Q: What does ML-hybrid DFT (HSE06) give for RhZn8In15Sn8As32 (P1)?
A: The predicted E_gap is 0.31 eV.

Task: estimate the ML-hybrid DFT (HSE06) result for In15Sn8IrO32 (P1).
Answer: predicted E_gap 1.40 eV

Q: What does ML-hybrid DFT (HSE06) give for CaAg2SnF8 (P2/m)?
A: The predicted E_gap is 3.26 eV.

Task: estimate the ML-hybrid DFT (HSE06) result for stannous fluoroborate (Sn(BF4)2) (C2/m).
Answer: predicted E_gap 6.52 eV

Q: What does ML-hybrid DFT (HSE06) give for Si24H40O2 (P-1)?
A: The predicted E_gap is 3.75 eV.

Task: estimate the ML-hybrid DFT (HSE06) result for Cs2Mg2(SO4)3 (P213).
Answer: predicted E_gap 7.57 eV

Q: What does ML-hybrid DFT (HSE06) give for Sr16Al24PTa48Se3 (F-43m)?
A: The predicted E_gap is 0.00 eV.

Q: What does ML-hybrid DFT (HSE06) give for CaB2H8 (Fddd)?
A: The predicted E_gap is 6.23 eV.

Task: estimate the ML-hybrid DFT (HSE06) result for Na2NpCl6 (P42/mnm).
Answer: predicted E_gap 3.46 eV

Q: What does ML-hybrid DFT (HSE06) give for KCdGa3RhF14 (P312)?
A: The predicted E_gap is 3.17 eV.

Task: estimate the ML-hybrid DFT (HSE06) result for YAl2TlSiSe8 (P-1).
Answer: predicted E_gap 2.24 eV

Task: estimate the ML-G0W0 with spin-orbit coupling result for MnSe2O3F4 (Pmn21).
Answer: predicted E_gap 5.25 eV

Task: estimate the ML-hybrid DFT (HSE06) result for La9Y3Se4S2 (C2/m).
Answer: predicted E_gap 0.00 eV

Task: estimate the ML-hybrid DFT (HSE06) result for LiLa3GeMo3O16 (P-4).
Answer: predicted E_gap 4.67 eV

Q: What does ML-hybrid DFT (HSE06) give for Ag2Zn2F7 (C2/m)?
A: The predicted E_gap is 0.53 eV.

Q: What does ML-QSGW give for CuAlSnSe4 (I-4)?
A: The predicted E_gap is 2.20 eV.

Task: estimate the ML-hybrid DFT (HSE06) result for Mn2CoIr3Rh3S12 (R3).
Answer: predicted E_gap 1.17 eV

Task: estimate the ML-DD-RSH-CAM with spin-orbit coupling result for Ca4MnTe5 (I-4).
Answer: predicted E_gap 4.11 eV

Q: What does ML-hybrid DFT (HSE06) give for K3V6CuS14 (P2/m)?
A: The predicted E_gap is 0.78 eV.

Q: What does ML-hybrid DFT (HSE06) give for LaGa3Hf4O12 (Im-3)?
A: The predicted E_gap is 2.83 eV.

Task: estimate the ML-HSE06+D3 result for La2SeS2 (Immm).
Answer: predicted E_gap 2.95 eV

Task: estimate the ML-hybrid DFT (HSE06) result for NaAlSb2O7 (Imma).
Answer: predicted E_gap 3.66 eV

Q: What does ML-HSE06+D3 give for Zn4(SH)S3F (Pmn21)?
A: The predicted E_gap is 3.52 eV.

Q: What does ML-hybrid DFT (HSE06) give for Co2P4IrPd (P21/m)?
A: The predicted E_gap is 0.00 eV.